A fitted model's guesses for known or invented materials (not first-principles results):

Q: What does an ML model of a learned potential give for a-Si25.5Al13.1O43N18.4?
A: The mass density is 2.7 g/cc.

Q: What does ML-DFT (r2SCAN) give for Ni3WCu2 [P4/mmm]?
A: The bulk modulus is 220 GPa.

Task: estimate the ML-DFT (r2SCAN) result for AlSi3MoN7 [P-1].
Answer: electron band mass 1.7 m_0

Task: estimate the ML-r2SCAN+rVV10 result for Ge2AsS [R-3m].
Answer: shear modulus 33 GPa

Q: What does ML-r2SCAN+rVV10 with HSE06 band edges give for oxygen on the arsenic site in CdZnSbAs [P2_1/c] (remark: further charges may be stable)?
A: The charge-state transition level (+/0) referenced to the VBM is 0.3 eV.

Task: estimate the ML-DFT (r2SCAN) result for the (0001) surface of HfFe3Ge2 [P63/mmc].
Answer: E_vac − EF 3.7 eV

Task: estimate the ML-r2SCAN+rVV10 result for cubic titanium nitride (100) deposited on monoclinic ScAl3N4(010) [wurtzite (11-20)] (remark: this method failed a lab check).
Answer: ideal work of separation 1.5 J/m²

Q: What does ML-r2SCAN+rVV10 give for AlIn2GeTe4 [R3c]?
A: The direction-averaged coefficient of linear thermal expansion (CLTE) at 300 K is 15 ppm/K.

Q: What does ML-DFT (r2SCAN) give for a-Si-Al-Ca-O (cation ratio Si:Al:Ca = 48:45:7) (remark: a learned potential made the glass)?
A: The total dielectric constant (electronic + ionic) is 6.0.

Task: estimate the ML-r2SCAN+rVV10 with HSE06 band edges result for monolayer BiOI on Pd(110) (remark: this method failed a lab check).
Answer: electron injection barrier -0.2 eV

Task: estimate the ML-r2SCAN+rVV10 result for 1L palladium diselenide contacted by osmium(0001).
Answer: unrelaxed separation energy per unit area 3.6 J/m²

Task: estimate the ML-DFT (r2SCAN) result for the (0001) surface of Y3AsP2 [P-3m1].
Answer: E_vac − EF 3.6 eV

Q: What does ML-r2SCAN+rVV10 with HSE06 band edges give for hexagonal calcium monophosphide (10-10) with a tantalum nitride (10-11) (P-62m) overlayer (remark: this method failed a lab check)?
A: The electron injection barrier is 0.3 eV.

Q: What does ML-r2SCAN+rVV10 with HSE06 band edges give for NaCl-type sodium iodide (110) grown on hafnium diphosphide (110) (Pnnm)?
A: The VBO (NaI relative to HfP2) is -1.6 eV.

Q: What does ML-r2SCAN+U and HSE06 give for potassium tetrafluoromanganate(III) (KMnF4) [P2_1/c]?
A: The static dielectric constant ε0 is 6.3.

Q: What does ML-r2SCAN+U give for a Ba2MnTeO6(100) slab [Fm-3m] (from the bulk band edges)?
A: The valence band maximum below the vacuum level is 3.1 eV.

Q: What does ML-DFT (r2SCAN) give for N-doped Al at 800 K?
A: The Gibbs energy of GB segregation is -0.3 eV.

Q: What does ML-r2SCAN+U give for a VBiP2O7(100) slab [P2_1] (from the bulk band edges)?
A: The valence band maximum below the vacuum level is 4.9 eV.

Task: estimate the ML-DFT (r2SCAN) result for a Zr5Co2Ge(001) slab [I4/mcm].
Answer: E_vac − EF 4.1 eV

Q: What does ML-DFT (r2SCAN) give for YPt6Si [P4/mmm]?
A: The bulk modulus is 216 GPa.

Task: estimate the ML-DFT (r2SCAN) result for largely disordered AlTl/amorphous zirconia, with 4.5 interfacial O atoms per nm² (remark: a learned potential made the glass).
Answer: unrelaxed interfacial separation energy per unit area 3.0 J/m²

Q: What does ML-DFT (r2SCAN) give for a Tb3Co2Ge7(201) slab [Cmmm]?
A: The surface formation energy is 1.1 J/m².

Q: What does ML-r2SCAN+rVV10 with HSE06 band edges give for monolayer InSe on Ti(0001) (remark: this method failed a lab check)?
A: The electron injection barrier is 1.0 eV.

Task: estimate the ML-r2SCAN+U+rVV10 result for LiCo3Fe7GeO16 [Cc].
Answer: formation energy per atom -1.7 eV per atom